Estimated by a model fitted to DFT

formula; functional; interface separation energy [J m-2]
P63/mcm Y5Si3(10-10) on Pnma Pt2Ge3(100); surrogate r2SCAN+rVV10; 3.4